Machine-learning estimates, not calculations

## TbZn (100)/HfGe2 (010) interface
ML-estimated r²SCAN+rVV10 results
ideal work of separation (W_sep): 2.96 J/m²

## P63mc MoN(10-10) on Pm-3m KMgF3(100)
ML-estimated r²SCAN+rVV10 results
remark: this method failed a lab check: work of separation
ideal work of separation (W_sep): 0.88 J/m²

## Pd7Se4 (010)/SrMg2As2 (10-11) interface
ML-estimated r²SCAN+rVV10 results
remark: this method failed a lab check: work of separation
ideal work of separation (W_sep): 1.55 J/m²

## Ga (010) bonded to NbB (111) (CrB structure)
ML-estimated r²SCAN+rVV10 results
remark: this method has passed no lab check, and failed one on pairs that react
separation work: 2.92 J/m²

## Re (0001)/ZrB2 (10-11) interface
ML-estimated r²SCAN+rVV10 results
ideal work of separation (W_sep): 4.39 J/m²

## YB2 (11-20)/rhombohedral CuAlO2 (01-12) interface
ML-estimated r²SCAN+rVV10 results
remark: this method failed a lab check: work of separation
ideal work of separation (W_sep): 1.34 J/m²

## P4/mmm CoPt(100) on Cmcm Hf3AlN(001)
ML-estimated r²SCAN+rVV10 results
ideal work of separation (W_sep): 4.36 J/m²

## SrN6 (113)/SrCaSi (100) interface
ML-estimated r²SCAN+rVV10 results
ideal work of separation (W_sep): 0.54 J/m²